(H3S)2HfF6 (P-3m1) / ML-r2SCAN+rVV10 / ΔE<sub>f</sub>: -1.88 eV/atom
tetragonal In<sub>7</sub>Se<sub>16</sub>Te<sub>4</sub>Tl (I-4, No. 82) / ML-r2SCAN+rVV10 / ΔE<sub>f</sub>: -0.44 eV/atom
monoclinic Au<sub>2</sub>TiZn<sub>8</sub> (C2/m, No. 12) / ML-r2SCAN meta-GGA / ΔE<sub>f</sub>: -0.13 eV/atom
AlSiBi<sub>4</sub>Pt<sub>7</sub> (P1, no. 1) / ML-r2SCAN meta-GGA / ΔE<sub>f</sub>: -0.43 eV/atom